Output of a DFT surrogate for possibly hypothetical materials (not first-principles results)

With ML-r2SCAN meta-GGA, we obtain for MgSiP2 (magnesium silicon diphosphide) in I-42d, No. 122 a direction-averaged coefficient of linear thermal expansion (CLTE) at 300 K of 4.1 ×10⁻⁶ K⁻¹.
Calculations on Zr8AgAl2Pb4N4 in Pmm2 with ML-r2SCAN, quasi-harmonic to first order yield a mean linear thermal expansion coefficient at 300 K from r2SCAN of 9.9 ×10⁻⁶ K⁻¹.
With ML-r2SCAN meta-GGA, we obtain for ScP in Fm-3m a direction-averaged coefficient of linear thermal expansion (CLTE) at 300 K of 9.6 ×10⁻⁶ K⁻¹.
Calculations on Ta8FeSi6Pd in I4/mcm, No. 140 with ML-r2SCAN meta-GGA yield a direction-averaged coefficient of linear thermal expansion (CLTE) at 300 K of 6.8 ×10⁻⁶ K⁻¹.